Surrogate-model predictions

Within ML-predicted r²SCAN+rVV10, I41md NbP(101) on Pm-3m Ti3InN(111) is found to have a work of separation per unit area of 3.5 J m-2.